ML-r²SCAN+rVV10 predicts that the (101̄4) surface plane of rhombohedral Zn₂CdBi₆As₄O₂₂ (R3̄m) has an ionisation energy of 6.10 eV.
ML-r²SCAN+U gives the (211) surface plane of cubic Ba₂PtTiO₆ (Fm3̄m) an ionisation energy of 5.21 eV.
ML-r²SCAN+rVV10 gives the (111̄) surface plane of monoclinic ZnRh₂SnO₆ (P2/c) an ionisation energy of 5.24 eV.
ML-DFT-r2SCAN gives the (021) surface plane of triclinic Li₂TaCuS₂O₂ (P1̄) an ionisation energy of 4.87 eV.
ML-DFT-r2SCAN predicts that the (101̄4) surface plane of rhombohedral BaSn(SmO₃)₂ (R3̄) (remark: 4f levels left out) has an ionisation energy of 5.39 eV.
ML-r²SCAN+rVV10 gives the (0001) surface plane of rhombohedral LaBSe₂ (R3̄m) an ionisation energy of 5.95 eV.
ML-DFT-r2SCAN predicts that the (131) surface plane of monoclinic Ra₂LaNbO₆ (C2/m) has an ionisation energy of 5.17 eV.
ML-DFT-r2SCAN predicts that the (110) surface plane of orthorhombic BaNb₂Si₄O₁₄ (Cmm2) has an ionisation energy of 6.79 eV.
ML-DFT-r2SCAN predicts that the (11-20) surface of Sr6ZnSn(BO3)6 (R-3) has an ionisation energy of 3.99 eV.
ML-DFT-r2SCAN gives the (100) surface plane of orthorhombic La₇N₉ (Amm2) an ionisation energy of 2.38 eV.
ML-DFT-r2SCAN predicts that the (101̄1) surface plane of trigonal SrNi₂F₆ (P3̄1m) has an ionisation energy of 6.58 eV.
ML-DFT-r2SCAN predicts that the (134̄1) surface plane of rhombohedral Cd₂FeNbO₆ (R3̄) has an ionisation energy of 6.00 eV.
ML-DFT-r2SCAN predicts that the (11-20) surface of NdScO3 (P63cm) (remark: 4f levels left out) has an ionisation energy of 5.60 eV.
ML-r²SCAN+rVV10 predicts that the (221̄) surface plane of monoclinic HgAu₂SiTeS₃ (C2/c) has an ionisation energy of 5.80 eV.
ML-DFT-r2SCAN predicts that the (100) surface plane of orthorhombic RbCu₂AsSe₄ (Pbcm) has an ionisation energy of 4.10 eV.
ML-DFT-r2SCAN gives the (201) surface of Lu2Ti4O11 (C2/c) an ionisation energy of 7.25 eV.
ML-DFT-r2SCAN predicts that the (101̄) surface plane of monoclinic PbSe₂O₆ (C2/m) has an ionisation energy of 7.00 eV.
ML-DFT-r2SCAN predicts that the (0001) surface plane of trigonal MnSn₂I₆ (P3̄1m) has an ionisation energy of 5.86 eV.
ML-r²SCAN+rVV10 gives the (310) surface plane of cubic Au₃TaS₄ (P4̄3m) an ionisation energy of 5.09 eV.
ML-r²SCAN+rVV10 predicts that the (001) surface of K3LiSiO4 (P21/c) has an ionisation energy of 3.52 eV.
ML-DFT-r2SCAN gives the (11-20) surface of YbBiO3 (R3c) an ionisation energy of 5.38 eV.
ML-DFT-r2SCAN gives the (001) surface plane of tetragonal La₄YN₅ (I4) an ionisation energy of 2.83 eV.
ML-r²SCAN+U gives the (101̄) surface plane of monoclinic Cr₂O(SO₄) (C2/m) an ionisation energy of 5.61 eV.
ML-DFT-r2SCAN gives the (011̄1) surface plane of trigonal SrY₃Al₄C₂N₅ (P3m1) an ionisation energy of 2.93 eV.